# Approximate values from a learned model for known or invented materials (not first-principles results)

CaLa₂Se₄ (space group I-42d, no. 122); ML-DFT-HSE06; electronic permittivity 7.4